At the ML-r2SCAN meta-GGA level, W5VZr4 (space group P4/mmm) shows a bulk over shear modulus of 3.4. According to ML-r2SCAN+rVV10 shifted to the HSE06 gap, C8H8NO9Pr (space group P-1) has an onset of direct absorption at 10 per μm of 4.2 eV. At the ML-r2SCAN meta-GGA level, IrZr6As2 (space group P-62m) shows an interband ε2 (2 eV) of 24. At the ML-r2SCAN meta-GGA level, Rh4GaLiO8 (space group F-43m) shows a vibrational free energy (200 K) of 67 meV/atom. According to ML-r2SCAN meta-GGA, Y3Ni2Cu (space group P4/mmm) has a states at the Fermi level of 0.70 per eV per atom. At the ML-r2SCAN+U level, FeBaO2 (space group P-421m) (at a temperature of 300 K) shows a four phonon percent of heat carrying phonons scattering of 5.2. According to ML-r2SCAN meta-GGA, Mg4Nb3Si9TcGePt2 (space group R3m) has a reflectance (633 nm) of 50 %. According to ML-r2SCAN meta-GGA, NaSbP2O8 (space group P-3) has an estimated gap slope with log volume of -0.5 eV.